Estimated by a model fitted to DFT

formula & method & remark & work of separation [J/m^2] \\
\hline
TiAl (110) (P4/mmm)/La$_{2}$O$_{2}$Te (102) (I4/mmm) interface & ML-predicted r²SCAN+rVV10 & this method failed a lab check: work of separation & 1.17 \\
Fe$_{3}$Al$_{2}$Si$_{4}$ (010) (Cmcm)/TiB$_{2}$ (10$\bar{1}$2) (P6/mmm) interface & ML-predicted r²SCAN+rVV10 & - & 3.45 \\